Learned estimates of DFT results for possibly hypothetical materials (not calculations):

1. orthorhombic SrCaSi(001)/rhombohedral KNdS2(0001) heterointerface, lattice match 3: ML-r2SCAN+rVV10 with HSE06 band edges (remark: 4f levels left out) valence band offset ΔEv (positive if lower in the substrate) 2.9 eV
2. R-3m CuGaO2(11-20) on Pnma BaCu2Se2(001): ML-r2SCAN+rVV10 with HSE06 band edges valence band offset ΔEv (positive if lower in the substrate) -0.8 eV